ML estimates (not simulated directly)

ML-r2SCAN with hybrid band edges run on amorphous Y0.6Lu0.4O1.5 on 4H-SiC (remark: a learned potential made the glass; this method failed a lab check) finished: electron barrier = -0.11 eV
ML-r2SCAN with hybrid band edges run on InP–Si0.6Hf0.4O1.71N0.19 interface (remark: a learned potential made the glass; this method failed a lab check) finished: electron barrier = 3.49 eV
ML-r2SCAN with hybrid band edges run on amorphous Ta0.7Ge0.3O2.35 on 4H-SiC (remark: a learned potential made the glass; this method failed a lab check) finished: electron barrier = 0.60 eV
ML-r2SCAN with hybrid band edges run on amorphous Sc1O0.91N0.39 on monolayer WSe2 (remark: a learned potential made the glass; this method failed a lab check) finished: electron barrier = 1.79 eV
ML-r2SCAN with hybrid band edges run on Ga2AsP–B0.7Ca0.3O1.35 interface (remark: a learned potential made the glass; this method failed a lab check) finished: electron barrier = 2.82 eV
ML-r2SCAN with hybrid band edges run on 4H-SiC–Sc0.6Sr0.4O1.3 interface (remark: a learned potential made the glass; this method failed a lab check) finished: electron barrier = 0.28 eV
ML-r2SCAN with hybrid band edges run on 4H-SiC–Ca0.8Y0.2O1.1 interface (remark: a learned potential made the glass; this method failed a lab check) finished: electron barrier = -0.57 eV
ML-r2SCAN with hybrid band edges run on amorphous Hf0.7Al0.3O1.85 on monolayer WS2 (remark: a learned potential made the glass; this method failed a lab check) finished: electron barrier = 1.96 eV
ML-r2SCAN with hybrid band edges run on amorphous Hf0.8Mg0.2O1.1N0.47 on monolayer MoSe2 (remark: a learned potential made the glass; this method failed a lab check) finished: electron barrier = 1.89 eV
ML-r2SCAN with hybrid band edges run on amorphous Ge2B2O7 on 4H-SiC (remark: a learned potential made the glass; this method failed a lab check) finished: electron barrier = 1.49 eV
ML-r2SCAN with hybrid band edges run on 4H-SiC–Sn0.8La0.2S1.9 interface (remark: a learned potential made the glass; this method failed a lab check) finished: electron barrier = -0.34 eV
ML-r2SCAN with hybrid band edges run on GaN–Al0.6Mg0.4O0.95N0.24 interface (remark: a learned potential made the glass; this method failed a lab check) finished: electron barrier = 1.54 eV
ML-r2SCAN with hybrid band edges run on 4H-SiC–Al0.7Ta0.3O1.65 interface (remark: a learned potential made the glass; this method failed a lab check) finished: electron barrier = 0.77 eV
ML-r2SCAN with hybrid band edges run on amorphous Lu1O0.91N0.39 on 4H-SiC (remark: a learned potential made the glass; this method failed a lab check) finished: electron barrier = -0.37 eV
ML-r2SCAN with hybrid band edges run on amorphous Ba2Ga2O5 on GaN (remark: a learned potential made the glass; this method failed a lab check) finished: electron barrier = 1.18 eV
ML-r2SCAN with hybrid band edges run on 4H-SiC–Sn0.8Si0.2O1.9 interface (remark: a learned potential made the glass; this method failed a lab check) finished: electron barrier = -1.59 eV